1. Cs2PtCl6 (Fm-3m), Pt vacancy, in the growth that favours it most: ML-r²SCAN+rVV10 with HSE06 band edges (remark: further charges may be stable) formation energy in the +2 charge state with the Fermi level at the valence band maximum 3.44 eV
2. Mg3BeSe4 (I-42m), interstitial Se, in the growth that favours it most: ML-r²SCAN with HSE06 band edges (remark: further charges may be stable) formation energy in the +2 charge state with the Fermi level at the valence band maximum 0.50 eV
3. GaAl2P3 (Cc, #9), point defect P_Al, growth conditions giving the lowest defect formation energy: ML-r²SCAN with HSE06 band edges (remark: further charges may be stable) formation energy in the +2 charge state with the Fermi level at the valence band maximum -0.66 eV
4. As2OS2 (P2_1/c, #14), point defect V_As, growth conditions giving the lowest defect formation energy: ML-r²SCAN+rVV10 with HSE06 band edges (remark: further charges may be stable) formation energy in the +2 charge state with the Fermi level at the valence band maximum 0.96 eV
5. La4Al2O9 (P2_1/c, #14), point defect Mn_La, growth conditions giving the lowest defect formation energy: ML-r²SCAN with HSE06 band edges (remark: further charges may be stable) formation energy in the +2 charge state with the Fermi level at the valence band maximum -1.19 eV
6. Mg3TeO6 (P21/c), interstitial O, in the growth that favours it most: ML-r²SCAN with HSE06 band edges (remark: further charges may be stable) formation energy in the +2 charge state with the Fermi level at the valence band maximum 1.68 eV
7. CaGeSiO5 (C2/c, #15), point defect V_Ge, growth conditions giving the lowest defect formation energy: ML-r²SCAN with HSE06 band edges (remark: further charges may be stable) formation energy in the +2 charge state with the Fermi level at the valence band maximum 3.99 eV
8. Rb4YAc3O8 (R-3m, #166), point defect V_Rb, growth conditions giving the lowest defect formation energy: ML-r²SCAN with HSE06 band edges (remark: further charges may be stable) formation energy in the +2 charge state with the Fermi level at the valence band maximum 1.01 eV